Machine-learning estimates for possibly hypothetical materials (not first-principles results):

Cd(NO3)2·4H2O (Fdd2) was studied in ML-r2SCAN+rVV10, where its mean electron mass equals 15 m_e.

Cs2LiNbPbS5 (Fddd) was studied in ML-r2SCAN+rVV10, where its mean electron mass equals 1.8 m_e.

Within ML-r2SCAN, without spin-orbit coupling, over all directions, Li2SnGeS4 (Cm) is found to have a mean electron mass of 0.6 m_e.

Within ML-HSE06 with spin-orbit coupling where it matters, over all directions, C17H23NO4 (P1) (carriers: electrons) is found to have a mean electron mass of 7 m_e.

Within ML-r2SCAN+U, Cs2Mn2InF9 (P312) is found to have a mean electron mass of 0.6 m_e.

SrPdReO6 (P312) was studied in ML-r²SCAN, where its mean electron mass equals 4 m_e.

Within ML-r²SCAN, Zr3TaV3SnO18 (R3c) is found to have a mean electron mass of 3 m_e.

Cs6Au2I3Cl (C2/m) was studied in ML-r2SCAN+rVV10, where its mean electron mass equals 0.7 m_e.

Within ML-r2SCAN+rVV10, AgAlP2S6 (Pbca) is found to have a mean electron mass of 1.1 m_e.

Within ML-r2SCAN+rVV10, H7C3N3O3 (P3m1) is found to have a mean electron mass of 3 m_e.

Cs3Mg2Br5Cl2 (I4/mmm) was studied in ML-r2SCAN+rVV10, where its mean electron mass equals 0.4 m_e.

Within ML-r²SCAN, RbSbClF3 (P-1) is found to have a mean electron mass of 1.5 m_e.